Estimates for ideal, clean interfaces

{"compound": "ZnGa2O4(110) with a KMgH3(100) overlayer", "method": "ML-predicted r2SCAN+rVV10", "work per unit area to separate the interface into two free surfaces [J/m^2]": 0.86}
{"compound": "Pnma CoB(210) on F-43m ZnS(110)", "method": "ML-predicted r2SCAN+rVV10", "remark": "this method failed a lab check: work of separation", "work per unit area to separate the interface into two free surfaces [J/m^2]": 1.29}
{"compound": "NbC(100) with a CuTe(001) overlayer", "method": "ML-predicted r2SCAN+rVV10", "work per unit area to separate the interface into two free surfaces [J/m^2]": 0.79}
{"compound": "Fd-3m YIr2(111) on Pm-3m MgAg(110)", "method": "ML-predicted r2SCAN+rVV10", "work per unit area to separate the interface into two free surfaces [J/m^2]": 2.9}
{"compound": "Al(111) coating on WSi2(110) (molybdenum disilicide type)", "method": "ML-predicted r2SCAN+rVV10", "remark": "this method has passed no lab check, and failed one on pairs that react", "reversible work per unit area to separate the interface into two free surfaces [J/m^2]": 2.84}
{"compound": "ScSi(010) with a tetragonal YSi2(103) overlayer", "method": "ML-predicted r2SCAN+rVV10", "work per unit area to separate the interface into two free surfaces [J/m^2]": 1.83}
{"compound": "NbSe3(001) with an InTe(110) overlayer", "method": "ML-predicted r2SCAN+rVV10", "work per unit area to separate the interface into two free surfaces [J/m^2]": 0.51}
{"compound": "P4/nmm TaMoN(001) on P-6m2 NbN(10-11)", "method": "ML-predicted r2SCAN+rVV10", "work per unit area to separate the interface into two free surfaces [J/m^2]": 2.56}
{"compound": "NbSb2(10-1) with a LaRu2(111) overlayer", "method": "ML-predicted r2SCAN+rVV10", "work per unit area to separate the interface into two free surfaces [J/m^2]": 2.24}
{"compound": "Mo3Te4(01-12) with a Sr3SnO(110) overlayer", "method": "ML-predicted r2SCAN+rVV10", "work per unit area to separate the interface into two free surfaces [J/m^2]": 1.04}
{"compound": "Al3Sc(111) on Mo2N(101) (anti-anatase structure)", "method": "ML-predicted r2SCAN+rVV10", "remark": "this method has passed no lab check, and failed one on pairs that react", "reversible work per unit area to separate the interface into two free surfaces [J/m^2]": 3.22}
{"compound": "orthorhombic perovskite BaTiO3(100) with a TmMg(110) overlayer", "method": "ML-predicted r2SCAN+rVV10", "remark": "this method failed a lab check: work of separation", "work per unit area to separate the interface into two free surfaces [J/m^2]": 2.66}
{"compound": "Ca(111) coating on CeO2(111) (fluorite type)", "method": "ML-predicted r2SCAN+rVV10", "remark": "this method failed a lab check: a work of adhesion's change between two substrates", "reversible work per unit area to separate the interface into two free surfaces [J/m^2]": 2.59}
{"compound": "hexagonal MoS2(0001) with a TlBr(110) overlayer", "method": "ML-predicted r2SCAN+rVV10", "work per unit area to separate the interface into two free surfaces [J/m^2]": 0.33}
{"compound": "Fe(110) coating on SnO2(100) (rutile type)", "method": "ML-predicted r2SCAN+rVV10", "remark": "this method failed a lab check: a work of adhesion's change between two substrates", "reversible work per unit area to separate the interface into two free surfaces [J/m^2]": 2.99}
{"compound": "ZrB2(0001) with a ThN(111) overlayer", "method": "ML-predicted r2SCAN+rVV10", "work per unit area to separate the interface into two free surfaces [J/m^2]": 4.84}
{"compound": "ErSb(100) with a ThGe(100) overlayer", "method": "ML-predicted r2SCAN+rVV10", "work per unit area to separate the interface into two free surfaces [J/m^2]": 1.67}
{"compound": "YB12(110) with a Mg(10-10) overlayer", "method": "ML-predicted r2SCAN+rVV10", "work per unit area to separate the interface into two free surfaces [J/m^2]": 2.52}
{"compound": "I4/mmm TiAl3(001) on R-3m Sr2NBr(10-11)", "method": "ML-predicted r2SCAN+rVV10", "remark": "this method failed a lab check: work of separation", "work per unit area to separate the interface into two free surfaces [J/m^2]": 0.72}
{"compound": "P63mc PbI2(0001) [4H polytype] on Cmcm CsCuO(110)", "method": "ML-predicted r2SCAN+rVV10", "work per unit area to separate the interface into two free surfaces [J/m^2]": 0.2}
{"compound": "Ba2NF(0001) with a NbSe2(0001) overlayer", "method": "ML-predicted r2SCAN+rVV10", "remark": "this method failed a lab check: work of separation", "work per unit area to separate the interface into two free surfaces [J/m^2]": 0.67}
{"compound": "CuInSe2(110) with a NiAl(111) overlayer", "method": "ML-predicted r2SCAN+rVV10", "remark": "this method failed a lab check: work of separation", "work per unit area to separate the interface into two free surfaces [J/m^2]": 1.67}
{"compound": "Cmce Ga(111) on P63/mmc AuSn(10-10)", "method": "ML-predicted r2SCAN+rVV10", "work per unit area to separate the interface into two free surfaces [J/m^2]": 1.38}
{"compound": "Fm-3m Ag(110) on P63/m Nb3Se4(10-10)", "method": "ML-predicted r2SCAN+rVV10", "work per unit area to separate the interface into two free surfaces [J/m^2]": 1.18}
{"compound": "Ca(001) coating on LiGaO2(100) (β-NaFeO2 type)", "method": "ML-predicted r2SCAN+rVV10", "remark": "this method failed a lab check: a work of adhesion's change between two substrates", "reversible work per unit area to separate the interface into two free surfaces [J/m^2]": 2.37}
{"compound": "Ru(0001) coating on Bi2O3(−101) (bismite type)", "method": "ML-predicted r2SCAN+rVV10", "remark": "this method failed a lab check: a work of adhesion's change between two substrates", "reversible work per unit area to separate the interface into two free surfaces [J/m^2]": 1.4}
{"compound": "β-Co(100) with a TaSi2(0001) overlayer", "method": "ML-predicted r2SCAN+rVV10", "work per unit area to separate the interface into two free surfaces [J/m^2]": 5.26}
{"compound": "Sc2Te3(001) with a Hf3Ge2(110) overlayer", "method": "ML-predicted r2SCAN+rVV10", "remark": "this method failed a lab check: work of separation", "work per unit area to separate the interface into two free surfaces [J/m^2]": 1.46}
{"compound": "Pt(111) with a Fe(110) overlayer", "method": "ML-predicted r2SCAN+rVV10", "work per unit area to separate the interface into two free surfaces [J/m^2]": 5.06}
{"compound": "CdCl2(0001) with a Ca3AsN(110) overlayer", "method": "ML-predicted r2SCAN+rVV10", "work per unit area to separate the interface into two free surfaces [J/m^2]": 0.29}
{"compound": "P43212 Y2Ge2O7(001) on Fm-3m MgO(100)", "method": "ML-predicted r2SCAN+rVV10", "work per unit area to separate the interface into two free surfaces [J/m^2]": 0.95}
{"compound": "Fm-3m AcH2(110) on P42/mnm TaO2(110)", "method": "ML-predicted r2SCAN+rVV10", "work per unit area to separate the interface into two free surfaces [J/m^2]": 1.52}